Surrogate-model predictions for real and hypothetical materials (not first-principles results)

1. monoclinic Mg2Ag2PO6 (C2/m, no. 12): ML-r²SCAN estimated band gap Eg 0.00 eV
2. tetragonal Pd2La2Sb (P4/mbm, no. 127): ML-r²SCAN G 25.3 GPa
3. tetragonal Al2Ag2Sr (I4/mmm, no. 139): ML-r²SCAN incompressibility 62 GPa
4. tetragonal Pd2NiIn18Ca3 (P4/mmm, no. 123): ML-r²SCAN estimated band gap Eg 0.00 eV